Machine-learning estimates, not calculations

{"formula": "CsCl(110)/Ca2PI(10-14) interface", "xc": "ML-r2SCAN+rVV10", "work of separation [J/m²]": 0.43}